In place of calculations or measurements, all entries below give a machine-learned model's estimate of what the named method would yield. Some random noise has been added.

This section concerns the O_i defect at the interface of Ta2Si on SiGe(001) (remark: an idealized interface), whose dopant segregation energy (positive if the dopant prefers the semiconductor interior to every interface site) in estimated r2SCAN is -0.9 eV.
Estimated r2SCAN segregation energy (final minus initial energy as the dopant leaves the semiconductor interior for the best interface site) for Ga occupying one Ge site at an interface site in the Hf2Ni/Ge(001) stack (remark: an idealized interface): about -0.5 eV.
This section concerns a single Mo interstitial at the junction of amorphous Tb2O3 and Si(001) (remark: an idealized interface; a learned potential made the glass), whose interfacial dopant segregation energy in estimated r2SCAN is -1.1 eV.
The table lists the estimated r2SCAN interface segregation energy (referenced to the dopant inside the semiconductor, negative if the best interface site attracts it) for an interstitial Ti atom at the junction of amorphous Ta0.8Zr0.2O2.4 and SiGe3(001) (remark: an idealized interface; a learned potential made the glass) as -2.87 eV.
The entry for substitutional N on the Si site located at the Si(001)/WC boundary (remark: an idealized interface) records the estimated r2SCAN interface segregation energy as about -2.4 eV.
